Estimated by a model fitted to DFT

[ML-estimated HSE06] cubic diamond (C), Si(C)–F(i) center (remark: shallow levels aren't counted): transition level above valence band (0/-1) = 0.77 eV
[ML-predicted HSE06] cubic BAs [F-43m], interstitial F next to interstitial H (remark: shallow levels aren't counted): transition level above valence band (0/-1) = 1.54 eV
[ML-HSE06] GaN, I(N)–Be(i) center (remark: shallow levels aren't counted): transition level above valence band (+2/0) = 3.07 eV
[ML-HSE06] diamond cubic Si [Fd-3m], Pd on Si's site next to interstitial Si (remark: shallow levels aren't counted): transition level above valence band (+1/0) = 0.49 eV